compound & symmetry & case & functional & site-exchange energy for two neighboring atoms [eV] \\
\hline
TiSnSi (titanium tin silicide) & C2/c & Sn–Si antisite pair, charge: 0 & ML-r²SCAN & 0.26 \\
Ti$_2$S$_3$ (titanium sulfide) & P2$_1$/m & Ti–S antisite pair, charge: 0 & ML-r²SCAN & 7.45 \\
ordered ThGe$_{1.5}$Si$_{0.5}$ & Pmma & Ge–Si antisite pair, charge: 0 & ML-r²SCAN & 0.03 \\
ordered Mg$_{0.5}$Zn$_{0.5}$Se$_{0.5}$Te$_{0.5}$ & R3m & Mg–Zn antisite pair, charge: 0 & ML-r²SCAN & -0.07 \\